Machine-learning estimates, not calculations

## Al(111)/B-terminated ReB<sub>2</sub>(0001)
surrogate r2SCAN+rVV10 results
remark: this method has passed no lab check, and failed one on pairs that react
work of separation: 2 J/m²

## Ag(110) on a NbGa<sub>3</sub>(101) substrate
surrogate r2SCAN+rVV10 results
work of separation: 2.2 J/m²

## NbGe<sub>2</sub>(10-11) on a Li<sub>2</sub>S(111) substrate
surrogate r2SCAN+rVV10 results
remark: this method failed a lab check: work of separation
work of separation: 0.6 J/m²

## Na(111) on an Al(111) substrate
surrogate r2SCAN+rVV10 results
work of separation: 0.8 J/m²

## Cu<sub>3</sub>VS<sub>4</sub>(110) on a Li<sub>2</sub>Se(110) substrate
surrogate r2SCAN+rVV10 results
work of separation: 0.8 J/m²

## ScSb(100) on a MoSi<sub>2</sub>(101) substrate
surrogate r2SCAN+rVV10 results
work of separation: 1.6 J/m²

## Hf<sub>2</sub>Te(100) on a La<sub>2</sub>GeI<sub>2</sub>(0001) substrate
surrogate r2SCAN+rVV10 results
remark: this method failed a lab check: work of separation
work of separation: 0.4 J/m²

## Im-3m Nb(110) on P4/mmm MnGa(001)
surrogate r2SCAN+rVV10 results
work of separation: 4.4 J/m²

## Pnma Pt3Ge2(100) on P63mc Ru7B3(10-10)
surrogate r2SCAN+rVV10 results
work of separation: 3.7 J/m²

## MgSiN<sub>2</sub>(010) on a Zr<sub>3</sub>GeO<sub>8</sub>(001) substrate
surrogate r2SCAN+rVV10 results
work of separation: 2.9 J/m²

## Im-3m K(100) on Fd-3m C(100)
surrogate r2SCAN+rVV10 results
remark: this method failed a lab check: work of separation
work of separation: 2.5 J/m²

## Be(0001)/polar orthorhombic hafnia-type HfO<sub>2</sub>(210)
surrogate r2SCAN+rVV10 results
remark: this method failed a lab check: a work of adhesion's change between two substrates
work of separation: 1.2 J/m²

## P-6m2 ZrTe(10-10) on P6/mmm NdGa2(10-11)
surrogate r2SCAN+rVV10 results
work of separation: 1.1 J/m²

## TiAl<sub>3</sub>(001) on a SrRuO<sub>3</sub>(010) substrate
surrogate r2SCAN+rVV10 results
work of separation: 5 J/m²

## Ni(111)/BaWO<sub>4</sub>(101)
surrogate r2SCAN+rVV10 results
remark: this method failed a lab check: a work of adhesion's change between two substrates
work of separation: 0.7 J/m²

## Fm-3m ZrO2(110) on Cc Cu2SiS3(010)
surrogate r2SCAN+rVV10 results
work of separation: 1.9 J/m²

## FePt(100) on an Y<sub>2</sub>BiO<sub>2</sub>(101) substrate
surrogate r2SCAN+rVV10 results
work of separation: 2.2 J/m²

## I41md NbAs(001) on Cmcm YSi(111)
surrogate r2SCAN+rVV10 results
work of separation: 3.4 J/m²

## SrMg(111) on a rhombohedral LaAlO<sub>3</sub>(0001) substrate
surrogate r2SCAN+rVV10 results
remark: this method failed a lab check: work of separation
work of separation: 1 J/m²

## Cd(0001)/Nb-terminated Nb<sub>2</sub>AlC(0001)
surrogate r2SCAN+rVV10 results
remark: this method has passed no lab check, and failed one on pairs that react
work of separation: 3.3 J/m²

## YSi(010) on a Ti<sub>5</sub>Si<sub>4</sub>(100) substrate
surrogate r2SCAN+rVV10 results
work of separation: 2.2 J/m²

## TiTe<sub>2</sub>(0001) on a Sb<sub>2</sub>Te<sub>2</sub>Se(0001) substrate
surrogate r2SCAN+rVV10 results
remark: this method failed a lab check: work of separation
work of separation: 0.2 J/m²

## Na<sub>4</sub>OI<sub>2</sub>(001) on a CaZnF<sub>4</sub>(101) substrate
surrogate r2SCAN+rVV10 results
work of separation: 0.6 J/m²

## NbGe<sub>2</sub>(10-10) on a Pt<sub>3</sub>Te<sub>4</sub>(0001) substrate
surrogate r2SCAN+rVV10 results
work of separation: 1.4 J/m²

## Pnma GeSe(100) on Immm K2PtS2(001)
surrogate r2SCAN+rVV10 results
work of separation: 0.3 J/m²

## PdCu<sub>3</sub>(100) on a PdAs<sub>2</sub>(100) substrate
surrogate r2SCAN+rVV10 results
work of separation: 2.5 J/m²

## VTc(100) on an In(001) substrate
surrogate r2SCAN+rVV10 results
work of separation: 3.4 J/m²

## Fd-3m CoCr2O4(100) on I-42d MgSiAs2(101)
surrogate r2SCAN+rVV10 results
work of separation: 2.2 J/m²

## Pt<sub>2</sub>Si<sub>3</sub>(0001) on a MgCN<sub>2</sub>(01-12) substrate
surrogate r2SCAN+rVV10 results
remark: this method failed a lab check: work of separation
work of separation: 0.8 J/m²

## Ir<sub>3</sub>Ge<sub>7</sub>(100) on a Ti<sub>8</sub>C<sub>5</sub>(01-12) substrate
surrogate r2SCAN+rVV10 results
work of separation: 3.1 J/m²

## Fm-3m PtIn2(110) on P63/mmc Cd(10-11)
surrogate r2SCAN+rVV10 results
work of separation: 1.6 J/m²

## HfSi(001) on a KBiS<sub>2</sub>(11-20) substrate
surrogate r2SCAN+rVV10 results
remark: this method failed a lab check: work of separation
work of separation: 1.2 J/m²